Machine-learning estimates, not calculations

* I41/amd MoB(001) on P63mc AlN(10-10): surrogate r²SCAN+rVV10 (remark: this method failed a lab check: work of separation) W$_{sep}$ 2.2 J m-2
* Na(110) on Pd-ended PdCoO2(0001) (delafossite structure): surrogate r²SCAN+rVV10 (remark: this method has passed no lab check, and failed one on pairs that react) W$_{sep}$ 1.9 J m-2
* Cmcm HfSi2(001) on I-42m Cu2WS4(001): surrogate r²SCAN+rVV10 (remark: this method failed a lab check: work of separation) W$_{sep}$ 0.5 J m-2
* Pa-3 PdAs2(110) on F-43m CdSe(110): surrogate r²SCAN+rVV10 (remark: this method failed a lab check: work of separation) W$_{sep}$ 0.9 J m-2
* TaC(100) deposited on InGaSb$_{2}$(001) [zincblende (100)]: surrogate r²SCAN+rVV10 (remark: this method failed a lab check: work of separation) W$_{sep}$ 1.2 J m-2
* Co$_{2}$FeAl(111) deposited on InN(10$\bar{1}$0): surrogate r²SCAN+rVV10 (remark: this method failed a lab check: work of separation) W$_{sep}$ 2.6 J m-2
* AlInP$_{2}$(100) [zincblende (110)] deposited on Rb$_{2}$TeCl$_{6}$(110): surrogate r²SCAN+rVV10 W$_{sep}$ 0.8 J m-2
* Ti$_{2}$N(110) deposited on trigonal La$_{2}$O$_{3}$(01$\bar{1}$1): surrogate r²SCAN+rVV10 (remark: this method failed a lab check: work of separation) W$_{sep}$ 2 J m-2
* Ta(110) deposited on Ca$_{4}$P$_{2}$O(101): surrogate r²SCAN+rVV10 (remark: this method failed a lab check: work of separation) W$_{sep}$ 1.8 J m-2
* Ni$_{2}$B(211) deposited on Ba$_{2}$ZnN$_{2}$(110): surrogate r²SCAN+rVV10 (remark: this method failed a lab check: work of separation) W$_{sep}$ 1.9 J m-2
* LiI(110) deposited on cubic CdSe(100): surrogate r²SCAN+rVV10 W$_{sep}$ 0.3 J m-2
* TiC(100) deposited on IrF$_{3}$(10$\bar{1}$4): surrogate r²SCAN+rVV10 (remark: this method failed a lab check: work of separation) W$_{sep}$ 2.3 J m-2